Values estimated by a neural network for known or invented materials (not simulated directly).

Ca2Ga3SiPd18Au10 (I4/m) by ML-r²SCAN → resistivity at 300 K 13.1 μΩ cm
IrTe2 (No. 12) by ML-r²SCAN → resistivity at 300 K 32.2 μΩ cm
InLa4N3 (No. 194) by ML-r²SCAN → resistivity at 300 K 91 μΩ cm
LiScCr2N4 (No. 25) by ML-r²SCAN → resistivity at 300 K 82 μΩ cm
Fe2Nb (No. 65) by ML-GGA-PBEsol → resistivity at 300 K 34.6 μΩ cm
Mg3Zn6Te4O8 (No. 166) by ML-PBEsol with spin–orbit coupling → resistivity at 300 K 35.6 μΩ cm
ZrRhGa (P-62m) by ML-r²SCAN → resistivity at 300 K 81 μΩ cm
ZrGa3 (No. 221) by ML-PBEsol with spin–orbit coupling → resistivity at 300 K 14.2 μΩ cm
La3Al4In3Au2 (No. 8) by ML-PBEsol with spin–orbit coupling → resistivity at 300 K 53 μΩ cm
LaAl6Si4 (P-6m2) by ML-GGA-PBEsol → resistivity at 300 K 20.2 μΩ cm
SmCoC2 (Amm2) by ML-r²SCAN → resistivity at 300 K 64 μΩ cm
CePd2In (No. 51) by ML-r²SCAN → resistivity at 300 K 37.1 μΩ cm
V2Ga2Fe2NiPd (I-4m2) by ML-r²SCAN → resistivity at 300 K 45.7 μΩ cm
HfIn3 (I4/mmm) by ML-r²SCAN → resistivity at 300 K 14.0 μΩ cm
Y6Si6GeAs (No. 10) by ML-r²SCAN → resistivity at 300 K 37.6 μΩ cm
MgHf4Zn5 (No. 85) by ML-r²SCAN → resistivity at 300 K 38.4 μΩ cm
Ti3N (P6222) by ML-r²SCAN → resistivity at 300 K 92 μΩ cm
BaAu2Ga2 (No. 62) by ML-r²SCAN → resistivity at 300 K 70 μΩ cm
ScNb2P6 (No. 191) by ML-GGA-PBEsol → resistivity at 300 K 39.7 μΩ cm
Mg7Ni16 (I-42m) by ML-r²SCAN → resistivity at 300 K 20.1 μΩ cm
Ti2B5W3 (Cmcm) by ML-PBEsol with spin–orbit coupling → resistivity at 300 K 20.7 μΩ cm
Sc4Ir7As6 (Im-3m) by ML-PBEsol with spin–orbit coupling → resistivity at 300 K 123 μΩ cm
V3Pd2C2 (No. 166) by ML-r²SCAN → resistivity at 300 K 34.1 μΩ cm
NbIn5Al (No. 107) by ML-r²SCAN → resistivity at 300 K 32.9 μΩ cm
GaMg9 (No. 82) by ML-r²SCAN → resistivity at 300 K 11.5 μΩ cm
W5RhIr6 (No. 71) by ML-r²SCAN → resistivity at 300 K 22.3 μΩ cm
Hf5Ti15Cr8P12 (No. 166) by ML-r²SCAN → resistivity at 300 K 105 μΩ cm
SmPtZn2 (No. 216) by ML-r²SCAN → resistivity at 300 K 58 μΩ cm
Pd3AuTe8 (C2/m) by ML-r²SCAN → resistivity at 300 K 33.5 μΩ cm
Y6Pa2Sn5Ge11 (Pmn21) by ML-GGA-PBEsol → resistivity at 300 K 42.4 μΩ cm
Ta5GaCo3Ge4 (No. 5) by ML-r²SCAN → resistivity at 300 K 123 μΩ cm
In4As3S (No. 121) by ML-r²SCAN → resistivity at 300 K 50 μΩ cm